Provenance: each value below was estimated by a machine-learned model emulating the named method, and none was calculated or measured. Some random noise has been added.

For the segregation energy (final minus initial energy as the dopant leaves the semiconductor interior for the best interface site) for a single Al atom replacing Si at an interface site in the ZrSi2/Si(110) stack (remark: an idealized interface), the ML-estimated r²SCAN value is -0.97 eV.
In this work, the segregation energy (negative when the best interface site is more stable than a site inside the semiconductor) for one Se atom in place of a host Si atom at the interface between LaRh3 and Si(111) (remark: an idealized interface) at the ML-estimated r²SCAN level is about -1.7 eV.
For an extra Cr atom between lattice sites at the interface between V3B2 and Si(111) (remark: an idealized interface), the ML-estimated r²SCAN segregation energy (negative when the best interface site is more stable than a site inside the semiconductor) is -2.97 eV.
The ML-estimated r²SCAN solute segregation energy (energy with the dopant at its preferred interface site less that with it in the semiconductor) for the Au interstitial at the Si(100) face beneath a layer of amorphous La2O3 (remark: an idealized interface; a learned potential made the glass) is -1.0 eV.
The interfacial dopant segregation energy that ML-estimated r²SCAN assigns to a single Te atom replacing Si at the Si(111) face beneath a layer of Os (remark: an idealized interface) is -1.40 eV.
We consider the Se-on-Si substitution in the interfacial region of ZrMo2/Si(110) (remark: an idealized interface), for which the ML-estimated r²SCAN segregation energy is -2.23 eV.
For an extra Zr atom between lattice sites at the Ta5Si3/Si(111) interface (remark: an idealized interface), we find the ML-estimated r²SCAN energy of segregation (dopant at the optimal interface site minus dopant in the semiconductor) to be -1.7 eV.
With ML-estimated r²SCAN, the segregation energy (best interface site versus semiconductor bulk, negative values favour pile-up) for a single N interstitial at the buried interface of Ni3Si-covered Ge(110) (remark: an idealized interface) is about -1.4 eV.
The short answer is that the ML-estimated r²SCAN segregation energy (best interface site versus semiconductor bulk, negative values favour pile-up) for a single Zn atom replacing Si at the SiGe(100) face beneath a layer of LaSi2 (remark: an idealized interface) is -1.35 eV.
Entry for C substituting for Si at the interface that Si(111) forms with YTe (remark: an idealized interface): ML-estimated r²SCAN dopant segregation energy (positive if the dopant prefers the semiconductor interior to every interface site) = -0.23 eV.
The ML-estimated r²SCAN prediction for the dopant segregation energy (best interface site relative to the semiconductor interior, negative if the interface is preferred) of In at a site normally held by Ge at the buried interface of amorphous Lu2O3-covered Ge(100) (remark: an idealized interface; a learned potential made the glass) is -0.4 eV.
Estimated best-site segregation energy for Mg substituting for Si at the amorphous Ta0.7Ga0.3O2.2/Si(100) interface (remark: an idealized interface; a learned potential made the glass) (ML-estimated r²SCAN): about -3.1 eV.
With the ML-estimated r²SCAN functional, the bulk-to-interface transfer energy (dopant energy at the best interface site minus that in the semiconductor) for the Ge-on-Si substitution at the Si(100) face beneath a layer of Rh2Ge (remark: an idealized interface) works out to 0.1 eV.
